Surrogate-model predictions

With ML-r²SCAN+rVV10, we obtain for Ag(111) (Fm-3m) on top of Yb(110) (Fm-3m) a work of interfacial separation of 1.86 J/m2.
Calculations on Li2Se(110) (Fm-3m) on top of Sr2GeSe4(100) (Ama2) with ML-r²SCAN+rVV10 yield a work of interfacial separation of 0.58 J/m2.
With ML-r²SCAN+rVV10, we obtain for Fm-3m Au(111) on C2/c Ba2ZnO3(010) (remark: this method failed a lab check: work of separation) a work of interfacial separation of 0.71 J/m2.
With ML-r²SCAN+rVV10, we obtain for Pt2Si3(0001) (P6_3/mmc) on top of InSe(0001) (P6_3/mmc) (remark: this method failed a lab check: work of separation) a work of interfacial separation of 0.8 J/m2.
With ML-r²SCAN+rVV10, we obtain for HfGe2(010) (Cmcm) on top of Zr5Te4(110) (I4/m) a work of interfacial separation of 1.64 J/m2.
With ML-r²SCAN+rVV10, we obtain for Mo3Ga(100) (Pm-3n) on top of BaAg5(0001) (P6/mmm) a work of interfacial separation of 2.71 J/m2.
Calculations on Hf(0001) (P6_3/mmc) on top of Hf2Si(001) (I4/mcm) with ML-r²SCAN+rVV10 yield a work of interfacial separation of 3.73 J/m2.
With ML-r²SCAN+rVV10, we obtain for R3m BaTiO3(11-20) on R-3m NaLuS2(0001) a work of interfacial separation of 0.56 J/m2.